Surrogate-model predictions:

K2PuF7 (C2/c) | ML-r²SCAN+U+rVV10 | CB1–CB2 separation within the CBM spin channel: 0.01 eV
Ca2NiF6 (P42/mnm) | ML-r²SCAN+U | CB1–CB2 separation within the CBM spin channel: 0.00 eV
HgOsCl6 (C2/m) | ML-r²SCAN+rVV10 | CB1–CB2 separation within the CBM spin channel: 0.03 eV
Fr2LiCuF6 (Fm-3m) | ML-r2SCAN | CB1–CB2 separation within the CBM spin channel: 0.01 eV
As16H32Co3N6O16S2 (P-1) | ML-r²SCAN+rVV10 | CB1–CB2 separation within the CBM spin channel: 0.19 eV
K2AsPuS4 (P2/m) | ML-r²SCAN+rVV10 | CB1–CB2 separation within the CBM spin channel: 0.06 eV
K2CrVSe4 (P2/m) | ML-r2SCAN | CB1–CB2 separation within the CBM spin channel: 0.59 eV
CoNpCl6 (P-31m) | ML-r²SCAN+U+rVV10 | CB1–CB2 separation within the CBM spin channel: 0.03 eV